## Sc3CoC4 on 3C-SiC(110)
ML-r2SCAN with HSE06 band edges results
remark: this method failed a lab check
electron barrier height: 0.5 eV

## ErPt2/3C-SiC(001) interface
ML-r2SCAN with HSE06 band edges results
remark: this method failed a lab check; 4f levels left out
electron barrier height: 0.7 eV

## PtSn/β-Ga2O3(-201) interface
ML-r2SCAN with HSE06 band edges results
remark: this method failed a lab check
electron barrier height: 0.8 eV

## Ti5Ge3/Si(110) interface, with interfacial Mg
ML-r2SCAN with HSE06 band edges results
remark: this method failed a lab check
electron barrier height: 0.3 eV

## ScIn3/Si(110) interface, with interfacial Bi
ML-r2SCAN with HSE06 band edges results
remark: this method failed a lab check
electron barrier height: 0.3 eV

## Hf3Si2 on 3C-SiC(001)
ML-r2SCAN with HSE06 band edges results
remark: this method failed a lab check
electron barrier height: 0.4 eV

## Sc3RuC4/β-Ga2O3(100) interface
ML-r2SCAN with HSE06 band edges results
remark: this method failed a lab check
electron barrier height: 0.0 eV

## Sc5Pb3/AlN(10-10) interface
ML-r2SCAN with HSE06 band edges results
remark: this method failed a lab check
electron barrier height: 2.2 eV

## Ta3Sn/diamond(111) interface
ML-r2SCAN with HSE06 band edges results
remark: this method failed a lab check
electron barrier height: 4.0 eV

## LaSn3/ZnS(110) interface
ML-r2SCAN with HSE06 band edges results
remark: this method failed a lab check
electron barrier height: 1.3 eV

## V2AlC/ZnO(0001) interface
ML-r2SCAN with HSE06 band edges results
remark: this method failed a lab check
electron barrier height: -0.6 eV

## PdBi2/GaN(000-1) interface
ML-r2SCAN with HSE06 band edges results
remark: this method failed a lab check
electron barrier height: 1.9 eV

## Sn/AlGaN2(0001) interface
ML-r2SCAN with HSE06 band edges results
remark: this method failed a lab check
electron barrier height: 1.6 eV

## ZrNi3/O-terminated diamond(110) interface
ML-r2SCAN with HSE06 band edges results
remark: this method failed a lab check
electron barrier height: 3.7 eV

## RhIn on α-Ga2O3(0001)
ML-r2SCAN with HSE06 band edges results
remark: this method failed a lab check
electron barrier height: 1.5 eV

## LaGe/3C-SiC(001) interface
ML-r2SCAN with HSE06 band edges results
remark: this method failed a lab check
electron barrier height: 0.5 eV

## Ti3AlC2/GaAs(001) interface
ML-r2SCAN with HSE06 band edges results
remark: this method failed a lab check
electron barrier height: 0.4 eV

## Ni2B/Ga2AsSb(001) interface
ML-r2SCAN with HSE06 band edges results
remark: this method failed a lab check
electron barrier height: 0.2 eV

## CaAl2/AlGaAs2(110) interface
ML-r2SCAN with HSE06 band edges results
remark: this method failed a lab check
electron barrier height: 0.7 eV

## Lu5Si3/Si(111) interface, with interfacial Se
ML-r2SCAN with HSE06 band edges results
remark: this method failed a lab check
electron barrier height: 0.3 eV

## TiAl/Si(110) interface
ML-r2SCAN with HSE06 band edges results
remark: this method failed a lab check
electron barrier height: 0.3 eV

## Hf2Cu/4H-SiC(0001) interface
ML-r2SCAN with HSE06 band edges results
remark: this method failed a lab check
electron barrier height: 1.2 eV

## YZn/N-terminated diamond(110) interface
ML-r2SCAN with HSE06 band edges results
remark: this method failed a lab check
electron barrier height: 2.7 eV

## Sc5Pb3 on CdS(0001)
ML-r2SCAN with HSE06 band edges results
remark: this method failed a lab check
electron barrier height: -0.4 eV